# Properties predicted by machine learning for real and hypothetical materials (not calculations)

compound & method & specific interfacial energy [J m⁻²] \\
\hline
HfGa$_3$/GaN(000$\bar{1}$) contact & ML-r2SCAN & 0.6 \\
HfRu/Ge(001) contact & ML-r2SCAN & 1.1 \\
Zn/diamond(001) contact & ML-r2SCAN & 4.0 \\
PdGa$_5$/Ge(111) contact & ML-r2SCAN & 0.4 \\
Ho on InGaAs2(110) & ML-r2SCAN & -3.6 \\
ErGa3 on Ge(001) & ML-r2SCAN & 0.4 \\
NiAs on CdZnTe2(001) & ML-r2SCAN & 0.9 \\
TiRu on CdS(10-10) & ML-r2SCAN & 0.5 \\
WC/ZnS(001) contact & ML-r2SCAN & 2.4 \\
CaAu$_5$/In$_2$AsP(110) contact & ML-r2SCAN & 0.1 \\
Ti$_2$Cu$_3$/Ga$_2$AsP(001) contact & ML-r2SCAN & -0.3 \\
PdSn$_3$/Si(001) contact, with interfacial Be & ML-r2SCAN & 0.7 \\
WN/AlP(001) contact & ML-r2SCAN & -1.3 \\
ScRh/α-Ga$_2$O$_3$(0001) contact & ML-r2SCAN & -1.8 \\
MgEr on α-Ga2O3(0001) & ML-r2SCAN & -6.5 \\
ZrSi/AlN(000$\bar{1}$) contact & ML-r2SCAN & 2.3 \\
YZn/InP(110) contact & ML-r2SCAN & -1.6 \\
NiAs/AlGaSb$_2$(001) contact & ML-r2SCAN & 0.6 \\
PdSn4 on β-Ga2O3(100) & ML-r2SCAN & 1.2 \\
PtGe/GaP(001) contact & ML-r2SCAN & 0.8 \\
YZn3 on Si(001), with segregated Ga & ML-r2SCAN & 0.5 \\
HfNi$_2$Si$_2$/InAlAs$_2$(110) contact & ML-r2SCAN & 1.2 \\
Cu$_2$Sb/InGaAs$_2$(001) contact & ML-r2SCAN & 0.6 \\
TiRe/InGaP$_2$(110) contact & ML-r2SCAN & 0.1 \\
RuO$_2$/AlSb(001) contact & ML-r2SCAN & -4.7 \\
Ti$_5$Ge$_3$/AlN(10$\bar{1}$0) contact & ML-r2SCAN & 2.1 \\
IrSn$_2$/Ga$_2$AsP(001) contact & ML-r2SCAN & 1.0 \\
Ta$_3$B$_4$/AlN(0001) contact & ML-r2SCAN & 2.7 \\
TiFe2Ga on diamond(001) & ML-r2SCAN & 3.6 \\
Ga/Ga$_2$AsSb(001) contact & ML-r2SCAN & 0.5 \\
ReSi on AlN(10-10) & ML-r2SCAN & 2.4 \\
VNi2Ga on SiGe(001) & ML-r2SCAN & 0.4 \\